Rough figures, taken from calculations and perturbed at random.

Using approximate HSE06, we find that the binding energy (neutral defects, energy released on pairing) for the Hf_Ge–Si_Ge pair in alpha-quartz GeO2 (P3121, trigonal) is 0.2 eV.
For Al on Si's site next to As on Si's site in diamond cubic Si (Fd-3m), the approximate r2SCAN lowest calculated energy vs. the NN pair (charge 0, separation 4.52 Å) is about 0.5 eV.
Using approximate r2SCAN+rVV10 with HSE06 band edges, we find that the conduction band offset Ec(KDyS2) − Ec(SiC2N4) for R-3m KDyS2(0001) on Pn-3m SiC2N4(100) (remark: 4f levels left out) is 0.43 eV.
The approximate r2SCAN result for the E_seg (relative to bulk GaP) of interstitial Li at the GaP/Si(001) interface (0.84×10¹⁴ per cm²) is about -0.3 eV.
